Machine-learning estimates, not calculations

| compound | method | remark | interfacial work of separation [J m-2] |
|---|---|---|---|
| P63/mmc La(0001) on F-43m ZnS(100) | surrogate r2SCAN+rVV10 | this method failed a lab check: work of separation | 2.3 |
| rhodium(100)/NaTlO2(10-14) junction | surrogate r2SCAN+rVV10 | this method failed a lab check: work of separation | 1.9 |